Compound & Symmetry & System & Theory & Remark & Result \\
\hline
orthorhombic ZrPt₃Si & Cmcm, orthorhombic & - & ML-DFT (r2SCAN) & - & intraband plasma frequency 3.72 eV \\
orthorhombic Sr₂In₃ & Cmce, orthorhombic & (010) facet & ML-DFT (r2SCAN) & - & Ead of O using r²SCAN -1.45 eV \\
tetragonal SrAg₂Te₂ & I4₁/amd, tetragonal & Teᵢ, at the chemical potential limit most favorable to the defect & ML-r2SCAN+rVV10 with HSE06 band edges & further charges may be stable & formation energy (EF = Eg/2) 1.30 eV \\
amorphous GeSbS (atomic ratio Ge:Sb:S = 20:37:43) & - & - & ML-r2SCAN+rVV10 & a learned potential made the glass & Young's modulus 26.8 GPa \\
junction between β-Al₁.₂₅Ga₀.₇₅O₃ and β-Ga₂O₃, strained to β-In₀.₂₅Ga₁.₇₅O₃ (010) & - & - & an ML model of a dielectric-dependent hybrid+SOC & this method failed a lab check & Ev(first layer) - Ev(second layer) -0.07 eV \\
K2PbSnBr2Cl4 & P1 & Au on Cl's site & an ML model of the study of a defect (r2SCAN+rVV10, against HSE06's band edges, with one trapped carrier's self-interaction removed) & further charges may be stable & E_form (mid-gap Fermi level, growth conditions favoring the defect) 1.37 eV \\
monoclinic KRhSeS & P2₁/c, monoclinic & - & ML-hybrid DFT (HSE06) & - & estimated energy band gap 1.75 eV \\
amorphous Hf–Lu–La–O (14.5 at.% Hf, 12.6 at.% Lu, 10 at.% La and 62.9 at.% O) & - & - & ML-DFT (r2SCAN) & a learned potential made the glass & static dielectric constant 19.3 \\
ScMg2B4 & Immm & - & ML-DFT (r2SCAN) & - & intraband plasma frequency 4.65 eV \\
triclinic SiGePt₄O₁₂ & P1̄, triclinic & - & ML-hybrid DFT (HSE06) & - & estimated energy band gap 2.43 eV \\
largely disordered MgRu/a-Al₂O₃, with 2 interfacial O atoms per nm² & - & - & ML-DFT (r2SCAN) & a learned potential made the glass & work of separation W_sep without relaxation 3.61 J m⁻² \\
Ru2Ir5Cu & I4/mmm & - & ML-DFT (r2SCAN) & - & bulk modulus K 325 GPa \\
amorphous GeSbS (atomic ratio Ge:Sb:S = 25:19:56) & - & - & ML-hybrid DFT (HSE06) & a learned potential made the glass & estimated band gap excluding tail states 2.28 eV \\
c-BN(110) covered by Sn & - & - & ML-DFT (r2SCAN) & - & interfacial energy γ 3.39 J m⁻² \\
Ag(001) on Pd2Si(10−11) (Fe2P structure) & - & - & ML-r2SCAN+rVV10 & this method failed a lab check & ideal work of separation 2.15 J m⁻² \\
MnZr/a-SiO₂ & - & - & ML-DFT (r2SCAN) & a learned potential made the glass & work of separation W_sep without relaxation 2.43 J m⁻² \\